Surrogate-model predictions

{"compound": "HfO2", "space_group": "Pca21", "system": "La_Hf-Lu_Hf complex", "method": "ML-predicted HSE06", "remark": "shallow levels aren't counted", "location of ε(0/-2) above the valence band edge [eV]": 1.09}
{"compound": "3C-SiC", "system": "complex of B at a Si site and Cl replacing a C atom", "method": "ML-estimated HSE06", "remark": "shallow levels aren't counted", "energy of the +2/+1 transition above the valence band top [eV]": 1.91}